Output of a DFT surrogate for materials that may not exist:

ML-r2SCAN predicts that intermetallic In3Pd2CuAl3 (I4mm, #107) has an E_f of -0.38 eV/atom. ML-r2SCAN+rVV10 predicts that potassium lutetium scandium telluride (K3Lu2Sc7Te12) (C2/m, #12) has an E_f of -1.43 eV/atom. ML-r2SCAN predicts that Mo3AlMgLiO12 (P-1, #2) has an E_f of -2.44 eV/atom. ML-PBEsol predicts that strontium nickel boride (Sr2Ni5B4) (P6_3mc, #186) has an E_f of -0.33 eV/atom. ML-r2SCAN gives Pd19HgGa6Al3Sm (P4_2/mnm, #136) an E_f of -0.69 eV/atom. ML-r2SCAN+rVV10 predicts that Li16Ga7WSe8S16 (Fmm2) has an E_f of -1.07 eV/atom. ML-r2SCAN predicts that Y2Tl3AsS6 (C2/m, #12) has an E_f of -1.19 eV/atom. ML-HSE06+D3 predicts that Hg4TeS3 (Pmm2, #25) has an E_f of -0.15 eV/atom. ML-HSEsol predicts that CdY2O4 (Fd-3m) has an E_f of -2.99 eV/atom. ML-r2SCAN gives Sc6Nb2C7 (P4332) an E_f of -0.68 eV/atom. ML-r2SCAN predicts that intermetallic SrCeCu4 (Immm, #71) has an E_f of -0.06 eV/atom. ML-r2SCAN predicts that intermetallic Ba2AuZn3Al4 (P-4m2, #115) has an E_f of -0.33 eV/atom.